glassy 28Ta$_{2}$O$_{5}$–33.3HfO$_{2}$–33.3ZnO–5.3Ga$_{2}$O$_{3}$ (mol%) was studied in ML-r2SCAN+rVV10 (remark: a learned potential made the glass), where its E equals 107 GPa.
Within ML-r²SCAN, Zr$_{6}$Ir$_{16}$Si$_{7}$ [Cm, No. 8] is found to have a heat of formation of -0.95 eV atom⁻¹.
Rh$_{2}$IrAl$_{8}$ [Cm, No. 8] was studied in ML-r2SCAN+rVV10, where its heat of formation equals -0.72 eV atom⁻¹.
the LiHo$_{3}$GeSe$_{7}$(11-20) surface [P6$_{3}$, No. 173] was studied in ML-r²SCAN, where its surface energy equals 0.66 J m-2.
$\mathrm{V_{Sb}}^{0}$ in Sb$_{3}$InTiS$_{7}$ [P6$_{3}$, No. 173] (Sb-rich) was studied in ML-r²SCAN, where its formation energy equals 0.91 eV.
Within ML-r²SCAN, Ti4SeS7O32 [P-1] is found to have a hole eff. mass of 18.5 mₑ.
Within ML-r²SCAN, the (100) surface of MgFeIn5 [P4/mmm] is found to have an E$_{vac}$ − E$_{F}$ of 4.05 eV.
the interface of β-Ga$_{0.75}$Al$_{1.25}$O$_{3}$ with β-Al$_{0.25}$In$_{0.25}$Ga$_{1.5}$O$_{3}$ on a (−201) β-Ga$_{2}$O$_{3}$ substrate was studied in an ML model of a dielectric-dependent hybrid with spin–orbit coupling (remark: this method failed a lab check), where its band offset VBM(β-Al$_{1.25}$Ga$_{0.75}$O$_{3}$) − VBM(β-Al$_{0.25}$In$_{0.25}$Ga$_{1.5}$O$_{3}$) equals -0.39 eV.
Within ML-HSE06, the (0001) surface of BiMnInO6 [P-31c] (from the bulk band edges) is found to have an ionization potential (IP) of 8.75 eV.
Within ML-r²SCAN, amorphous Al45Mg35La13Si7 oxide (remark: a learned potential made the glass) is found to have an estimated band gap including tail states of 3.96 eV.
Within ML-r2SCAN+rVV10, Ni$_{2}$AsF [P1, No. 1] is found to have an estimated E$_{gap}$ of 0.00 eV.
the interface of Ge$_{0.25}$Si$_{0.75}$ with Ge$_{0.6875}$Si$_{0.3125}$ on a (110) Ge substrate was studied in ML-HSE06 with spin–orbit coupling (remark: this method failed a lab check), where its band offset VBM(Si$_{0.75}$Ge$_{0.25}$) − VBM(Si$_{0.3125}$Ge$_{0.6875}$) equals -0.24 eV.
Within ML-r2SCAN with HSE06's shift, glassy 67.7SiO$_{2}$–18.3TiO$_{2}$–7.5Al$_{2}$O$_{3}$–6.5HfO$_{2}$ (mol%) (remark: a learned potential made the glass; this method failed a lab check) is found to have an estimated Tauc optical gap of 4.66 eV.
Within ML-r²SCAN, glassy Sb$_{34}$Ge$_{7}$S$_{59}$ (remark: a learned potential made the glass) is found to have a dielectric constant κ (static) of 16.5.
Within ML-r2SCAN+rVV10, melt-quenched amorphous Sb$_{28}$La$_{72}$ (remark: a learned potential made the glass) is found to have a volumetric mass density of 6.29 g cm⁻³.
LaOCl [P4/nmm] was studied in ML-r²SCAN (remark: without LO-TO splitting), where its highest phonon wavenumber at q = 0 (without LO–TO splitting) equals 458 1/cm.
Within ML-r2SCAN+rVV10, a TiAl(101) coating on ZrC(110) (remark: this method failed a lab check) is found to have a separation work of 4.28 J m-2.
Within ML-r2SCAN+rVV10, the Tm$_{6}$Al$_{3}$Tl$_{2}$B$_{9}$O$_{30}$(112) surface [P4/mmm, No. 123] is found to have a surface energy of 1.58 J m-2.
a-SiO$_{2}$/(Nb,Lu)O$_{x}$/a-HfO$_{2}$ (Nb:Lu = 75:25 in the interlayer) was studied in ML-r²SCAN (remark: a learned potential made the glass; this method failed a lab check; the HfO2 is largely crystalline), where its ΔV$_{th}$ equals -0.095 V.
Sn3Sb4 [P-43m] (temperature: 300) was studied in ML-r2SCAN+rVV10, where its Tr(κ$_{L}$)/3 of the isotopically pure material at room temperature (BTE, r2SCAN functional) equals 5.4 W/m-K.
glassy 57.6MgO–37.7SiO$_{2}$–4.7Y$_{2}$O$_{3}$ (mol%) was studied in ML-r2SCAN+rVV10 (remark: a learned potential made the glass), where its volumetric mass density equals 3.13 g cm⁻³.
RbAuGeS$_{3}$ [C2/m, No. 12] was studied in ML-r²SCAN, where its electronic dielectric constant equals 4.59.
Within ML-r2SCAN with HSE06 band edges, Li on Mg's site in CaMg(CO3)2 [R-3] (remark: further charges may be stable) is found to have an acceptor ionization energy (0/-1) of 1.81 eV.
The interchange of one Pt atom and one Ti atom in Ti$_{3}$Hg$_{3}$Pt$_{11}$ [I2$_{1}$2$_{1}$2$_{1}$, No. 24] (charge: 0) was studied in ML-r²SCAN, where its swap energy ΔE$_{swap}$ for two nearby atoms equals 1.19 eV.